None of the values below was calculated or measured; each is a machine-learned estimate of what the named method would yield. Some random noise has been added.

For reference, the surrogate r²SCAN interfacial segregation energy for the Cl_i defect at the interface that silicon(001) forms with V3Ge (relaxed from COD 1538974) (remark: an idealized interface) is -0.6 eV.
Next is a Co–Br defect pair (Co_i–Br_Ge) in diamond-cubic Ge (#227), where surrogate HSE06 puts the E_bind (positive if bound) for neutral defects at 1.71 eV.
For reference, the surrogate HSE06 binding energy (positive if they attract) (between neutral defects) for a Bi dopant on an O site next to an interstitial Zr atom in alpha-Al2O3 is 6.4 eV.
Checked the surrogate HSE06 binding energy Eb (energy cost of separating the pair) for neutral defects for In on Cu's site next to interstitial Ag in Cu2O (Pn-3m) and got about 0.97 eV.
Surrogate HSE06 | a Pd-on-La substitution adjacent to the S interstitial in A-lanthanum(III) oxide | pair binding energy for neutral pair from neutral constituents (energy released on pairing) | about 2.1 eV
For a Cr dopant on a Hf site paired with a N dopant on an O site in o-hafnium oxide (Pca2₁), the surrogate HSE06 complex binding energy for neutral pair from neutral constituents (energy cost of separating the pair) is 2.3 eV.
Density functional theory with surrogate HSE06 puts the binding energy (neutral pair from neutral constituents, positive means attraction) for the Ni–Ca complex (NiCd–CaCd) in zincblende cadmium(II) telluride at 0.5 eV.
If surrogate r²SCAN is used for N substituting for Ge at the interface of CuZn on germanium(001) (remark: an idealized interface), the resulting segregation energy is -1.2 eV.
The surrogate HSE06 data give the binding energy (positive if they attract) (between neutral defects) for a vacancy of W next to interstitial W in 2H-WSe2 (P63/mmc) as 6.3 eV.
The entry for a single Ti interstitial where Zr5Ge3 meets silicon(001) (remark: an idealized interface) records the surrogate r²SCAN segregation energy (final minus initial energy as the dopant leaves the semiconductor interior for the best interface site) as about -3.0 eV.
For interstitial Zn at the plane of contact between zirconium monogermanide (FeB type) and silicon(001) (remark: an idealized interface), the surrogate r²SCAN interface segregation energy is -3.08 eV.
Checked the surrogate r²SCAN relaxed separation work (lower of the values for leaving the impurity on the film or on the substrate) for cadmium(0001) on baddeleyite-type hafnium oxide (001) with F at an areal density of 13.3 nm^-2 between them (remark: not checked against measurements) and got 1.4 J m⁻².
Evaluating the film-substrate work of separation (including relaxation, with the impurity remaining on the surface where it is more stable) for indium(101) in contact with α-cristobalite-type silica(101) across an interface containing 6.1 Zr atoms per square nanometre (remark: not checked against measurements) with surrogate r²SCAN gives about 0.2 J m⁻².
Estimated binding energy for neutral defects (positive means attraction) for the Nb_Ge–Hf_i pair in zinc-blende SiGe (an ordered alloy) (surrogate HSE06): 1.63 eV.
